Machine-learning estimates, not calculations

crystal, space group, system, theory, remark, 0/-1 thermodynamic level (from VBM) [eV]
zinc-blende GaAs, F-43m, vacancy of Ga next to interstitial Mn, ML-estimated HSE06, shallow levels aren't counted, 0.35